Estimates, from a fitted model

For each compound: ML-estimated band gap energy [eV]; ML-estimated volume per atom [Å³]; ML-estimated linear thermal expansivity [10⁻⁶/K]
MoAg₃ClO₄: 2.9, 16.17, 17.0
Fe₀.₉Na₀.₁N₃: 2.3, 13.00, 21.4
Sr0.1Ba1.9AsSbSe5: 1.4, 30.0, 16.4
Li₀.₂₄Na₀.₇₆AsSe₂: 1.7, 24.9, 26.6
Ga₀.₄Pr₀.₆VO₄: 2.8, 13.28, 6.4
Tb0.92V0.08N: 1.4, 14.61, 9.3
Pb₀.₈₇Sr₀.₁₃S: 1.1, 26.4, 19.8
K0.7Rb0.3I: 5.7, 45.9, 40.8